Estimates, from a fitted model

ML-estimated modulus of compression [GPa]
Ca6P5: 56
EuAl2As2: 58
B0.2C0.8N (P6_3/mmc, hexagonal): 42.3
Cu3Mo: 167
Al2Cr3C: 163
AuGaO3: 106
Al2Si0.935O4.408F1.6H0.4: 155
Be3Al1.98Cr0.02Si6O18: 177
Rb3N: 10.1
DyPt2Si2: 169
ordered Si0.5Ge0.5O2 (I4_1/amd, tetragonal): 105
CoMn2(PO4)2: 93
TaIrNi: 261
Ni0.99As0.01: 188
TbIn4P12: 65
CsPd2Br5 (I4/mcm): 12.7
Zn0.86Fe0.14Se: 60
FeMgO3: 162
NiSnTiC: 156
CeSn5Ir: 85
LuP4NO10: 54
Er2Ta2O7: 185
Co2.3Ni6.7O8: 183
KZn2CdF7: 68
BrOF3: 10.7
Sr2VO1.6Se2.4: 51
Cr0.8Ti0.2O2: 207
SrCo4O7: 128
Ba3YI2F7: 40.0
BaH1.96F0.04: 30.3
Y2Ga7: 75
Mg0.97Sc0.03: 36.9